However they are worded, all statements below give machine-learned estimates of the named method's results, not calculations or measurements. Some random noise has been added.

ML-estimated r2SCAN bulk-to-interface segregation energy for an interface between Pd5B2 and Si(001) containing substitutional As on the Si site (remark: an idealized interface): -1.10 eV.
The dopant segregation energy (best interface site relative to the semiconductor interior, negative if the interface is preferred) obtained with ML-estimated r2SCAN for an extra Pt atom between lattice sites at the interface of Ge(111) with an overlayer of Pd2Ge (remark: an idealized interface) is -1.61 eV.
For an interstitial F atom placed at the MoSi2 (MoSi2 type)-on-Ge(110) interface (remark: an idealized interface), ML-estimated r2SCAN gives the segregation energy per dopant atom as about -1.60 eV.
ML-estimated r2SCAN predicts the dopant segregation energy (best interface site relative to the semiconductor interior, negative if the interface is preferred) for the Be-on-Si substitution located at the Si(001)/amorphous HfO2 boundary (remark: an idealized interface; a learned potential made the glass) to be -0.4 eV.
With the ML-estimated r2SCAN functional, the interface segregation energy (lowest-energy interface site minus semiconductor bulk site) for an extra W atom between lattice sites where TiCu2Al meets Si(111) (remark: an idealized interface) works out to about -2.4 eV.
The ML-estimated r2SCAN segregation energy (best interface site versus semiconductor bulk, negative values favour pile-up) for substitutional Sn at the interface of Cr3Si (A15) on Si(001) (remark: an idealized interface) is -0.4 eV.
Result for the MgIn/Si(001) heterointerface hosting Te on the Si sublattice (remark: an idealized interface), ML-estimated r2SCAN level, segregation energy (minimum dopant energy over interface sites minus its energy within the semiconductor): -2.4 eV.
If you need the bulk-to-interface segregation energy for As on a host lattice site at the interface of Si(111) with an overlayer of Gd5Si3 (remark: an idealized interface), ML-estimated r2SCAN gives -1.05 eV.
In this work, the interface segregation energy (lowest-energy interface site minus semiconductor bulk site) for Ga substituting for Si at the Si(001) face beneath a layer of RhSi (remark: an idealized interface) at the ML-estimated r2SCAN level is about -0.82 eV.
Q: What is the ML-estimated r2SCAN dopant segregation energy (best interface site relative to the semiconductor interior, negative if the interface is preferred) for interstitial O at the Ge(001) face beneath a layer of Al (remark: an idealized interface)? A: -2.5 eV.
The ML-estimated r2SCAN value of the interface segregation energy (lowest-energy interface site minus semiconductor bulk site) for the N_Ge substitutional defect at the plane of contact between VSn2 and Ge(111) (remark: an idealized interface) is -3.1 eV.
The ML-estimated r2SCAN data give the interface segregation energy for the H_i defect located at the Si(111)/CrGe boundary (remark: an idealized interface) as -1.8 eV.
The ML-estimated r2SCAN result for the segregation energy per atom (most stable interface position minus a position inside the semiconductor) of Nb on Si(001) with substitutional B on the Si site at the interface (remark: an idealized interface) is -1.05 eV.
In ML-estimated r2SCAN, the segregation energy (final minus initial energy as the dopant leaves the semiconductor interior for the best interface site) associated with vanadium at an interstitial site located at the Si(111)/Gd5Si3 boundary (remark: an idealized interface) is -2.16 eV.
Our ML-estimated r2SCAN estimate of the interfacial segregation energy (energy at the preferred interface site, taking the semiconductor interior as zero) for one Mg atom in place of a host Si atom at the buried interface of CaSi-covered SiGe(001) (remark: an idealized interface) is -1.2 eV.
ML-estimated r2SCAN interface segregation energy (referenced to the dopant inside the semiconductor, negative if the best interface site attracts it) for substitutional As at the interface of SiGe(110) with an overlayer of NiGa (CsCl type) (remark: an idealized interface): -1.1 eV.
